| Compound | Space group | Theory | Longitudinal speed of sound [km/s] |
|---|---|---|---|
| rhombohedral Zn₃Ge₃Pt₂Au | R3m, no. 160 | ML-r²SCAN | 3.7 |